Machine-learning estimates, not calculations

ML-predicted hybrid DFT (HSE06) run on YF3 (Pnma), B migration by the interstitial mechanism, orthorhombic, charge -1 finished: migration barrier = 1.21 eV
estimated DFT (r2SCAN) run on β-Ga2O3, oxygen-vacancy-assisted migration of oxygen-site phosphorus, q=+1 finished: migration barrier = 2.5 eV
surrogate DFT (r2SCAN) run on hcp Co, cobalt-vacancy-assisted migration of cobalt-site scandium finished: migration barrier = 1.13 eV
ML-estimated hybrid DFT (HSE06) run on zinc-blende ZnSe, bismuth hopping between interstitial positions, q=+3 finished: migration barrier = 1.3 eV